ML-r2SCAN+rVV10 with HSE06 band edges predicts that SrS(100) covered by Ar(111) has a VBO (film − the substrate) of -6.1 eV. ML-r2SCAN+rVV10 with HSE06 band edges predicts that ZrSe3(001) covered by CdCN2(01-12) has a VBO (film − the substrate) of 0.2 eV.